Approximate values from a learned model for possibly hypothetical materials (not simulated directly):

Ba3PtIn3 (C2/m, No. 12), (021) surface / ML-r2SCAN meta-GGA / specific surface energy 0.47 J m⁻²
BeZnTe2 (I-42d, No. 122), Al substitutional on Be (Al_Be) / ML-DD-RSH-CAM (remark: further charges may be stable) / trap level Et − Ev (+/0) 2.64 eV